ML-r2SCAN with HSE06 band edges predicts that a Mg-for-Y substitution in Y2SiO5 (space group P2_1/c) (in the growth limit that most favours this defect) (remark: further charges may be stable) has a defect formation energy at mid-gap of 0.06 eV.
ML-r2SCAN meta-GGA predicts that a neutral Cu-site vacancy in CuNiPb2S4 (space group I-42m) (Cu-rich growth conditions) has a defect formation energy of 0.91 eV.
ML-r2SCAN+rVV10 gives RuSi8As8S7(001) surface (space group P1) an IP of 5.43 eV.
ML-r2SCAN meta-GGA predicts that In4CaS7 (space group Pmn2_1) has an ion-clamped dielectric constant (r²SCAN) of 4.76.
ML-r2SCAN meta-GGA predicts that Y6MgCu2 (space group Immm) has a bare plasma frequency ω_pl of 1.53 eV.
ML-r2SCAN+U predicts that MnGe7V8O32 (space group Fmm2) has an electron effective mass of 5.4 m0.
ML-r2SCAN meta-GGA gives a film of TiC on AlGaAs2(001) an interface energy of 0.78 J/m2.
ML-HSE06 hybrid DFT predicts that HoOF (space group Pnma) (remark: 4f levels left out) has a predicted E_g of 7.00 eV.